# Values estimated by a neural network for possibly hypothetical materials

[ML-PBE0] triclinic Ra4Ca2Ge6O12(CN2)3N2 (P-1): static relative permittivity = 10
[ML-r²SCAN and r²SCAN+rVV10] monoclinic Na2HgSe2 (P21): static relative permittivity = 9
[ML-PBEsol+U] trigonal FeAlF6 (P-31c): static relative permittivity = 7
[ML-r²SCAN+U+rVV10] VSbTe3O11 (I41/amd): static relative permittivity = 22
[ML-r²SCAN+U and HSE06] tetragonal SrFeO2 (P4/mmm): static relative permittivity = 16
[ML-r²SCAN+U and HSE06] cubic MnGaTaSe6 (P23): static relative permittivity = 21
[ML-r²SCAN+rVV10] rhombohedral In2SnSe4 (R3m): static relative permittivity = 22
[ML-r²SCANh] trigonal CaZnO2 (P3121): static relative permittivity = 12
[ML-r2SCAN] tetragonal Na3Li2B2Br7 (I4/mmm): static relative permittivity = 9
[ML-r2SCAN] La12Dy2Ru2O27 (Imm2): static relative permittivity = 22
[ML-r2SCAN] trigonal LaMgAuP2 (P3m1): static relative permittivity = 25
[ML-r²SCAN and r²SCAN+rVV10] InGeSe3 (P-31m): static relative permittivity = 13